Learned estimates of DFT results for real and hypothetical materials

Q: What does ML-r²SCAN+rVV10 give for CaMnSe2 (P-4m2)?
A: The bulk modulus is 43.0 GPa.

Task: estimate the ML-DFT (r2SCAN) result for tetragonal Ca₆GeSbN₂ (No. 136).
Answer: estimated band gap 0.00 eV

Task: estimate the ML-r²SCAN+rVV10 result for the (10-11) surface of Ba7SrS24 (P6322) (from the bulk band edges).
Answer: ionization energy 4.82 eV

Q: What does ML-HSE06 + spin-orbit coupling give for the junction between AlAs and In₀.₂₅Al₀.₇₅As₀.₇₅P₀.₂₅, (001) orientation, at the in-plane lattice constant of GaAs (remark: this method failed a lab check)?
A: The electron barrier from the first layer into the second is 0.04 eV.

Q: What does an ML model of a dielectric-dependent hybrid + spin-orbit coupling give for the junction between BaTiO₃ and LaAl₀.₇₅In₀.₂₅O₃, (001) orientation, at the in-plane lattice constant of SrTiO₃ (remark: this method failed a lab check)?
A: The hole barrier from the first layer into the second is 0.40 eV.

Task: estimate the ML-DFT (r2SCAN) result for Mg2Zr12InPd (P63).
Answer: formation energy -0.13 eV per atom

Task: estimate the ML-r²SCAN+rVV10 result for tetragonal Ga₈Sn₂S₃O₃ (No. 111).
Answer: formation energy -0.77 eV per atom

Task: estimate the ML-DFT (r2SCAN) result for SeF6 (P2/m).
Answer: electronic permittivity by r2SCAN 1.96

Task: estimate the ML-DFT (r2SCAN) result for V_S⁰ in orthorhombic Cs₃US₄ (No. 62) (S-rich chemical potentials).
Answer: formation energy 3.02 eV

Task: estimate the ML-r²SCAN with HSE06 band edges result for Cu2Sb on GaN(0001) (remark: this method failed a lab check).
Answer: electron barrier 0.82 eV

Task: estimate the ML-r²SCAN with HSE06 band edges result for a VIr₃/Si(111) Schottky junction, with segregated Te (remark: this method failed a lab check).
Answer: electron barrier 0.50 eV

Q: What does ML-DFT (r2SCAN) give for a cubic Sr₂Ca₆Pt(210) slab (No. 225)?
A: The surface energy is 0.48 J/m².

Q: What does ML-DFT (r2SCAN) give for Ni4Be8Ge (I4/m)?
A: The plasma frequency is 4.57 eV.

Q: What does ML-DFT (r2SCAN) give for tetragonal Y₂Pt₃BaGa₄ (No. 99)?
A: The estimated band gap is 0.00 eV.

Task: estimate the ML-r²SCAN+rVV10 result for Pt(111) on N-ended TaN(0001) (tungsten carbide structure) (remark: this method failed a lab check).
Answer: work of separation 2.61 J/m²

Q: What does ML-DFT (r2SCAN) give for the (100) surface of SrLaCdTaO6 (P21)?
A: The ionization energy is 5.86 eV.

Task: estimate the ML-r²SCAN+rVV10 with HSE06 band edges result for the ZrS₂ monolayer/Ta(110) interface (remark: this method failed a lab check).
Answer: electron barrier 0.66 eV

Q: What does ML-DFT (r2SCAN) give for the (001) surface of BaMg2Sn2O7 (I4/mmm) (from the bulk band edges)?
A: The ionization energy is 4.98 eV.

Q: What does ML-hybrid DFT (HSE06) give for amorphous Ge29Sb6Te12Se53 (remark: a learned potential made the glass)?
A: The estimated gap without tail states is 1.89 eV.

Task: estimate the ML-DFT (r2SCAN) result for tetragonal Li₂CdHfF₈ (No. 82).
Answer: electronic permittivity by r2SCAN 2.36

Task: estimate the ML-r²SCAN+rVV10 result for rhombohedral Ti₃GaSn₉Bi₄ (No. 160).
Answer: formation energy -0.06 eV per atom

Task: estimate the ML-r²SCAN+rVV10 result for a NaN₃(011̄2) [R3̄m]/DyH₂(111) [Fm3̄m] stack (remark: this method failed a lab check).
Answer: work of separation 0.69 J/m²

Q: What does ML-DFT (r2SCAN) give for an orthorhombic Nb₆Si₅(021) slab (No. 72)?
A: The work function is 4.08 eV.

Q: What does ML-HSE06 + spin-orbit coupling give for the junction between InGaAs (In fraction 0.5) and ZnMgTe (Zn fraction 0.4375), (001) orientation, at the in-plane lattice constant of In₀.₈₁₂₅Al₀.₁₈₇₅As (remark: this method failed a lab check)?
A: The hole barrier from the first layer into the second is 0.42 eV.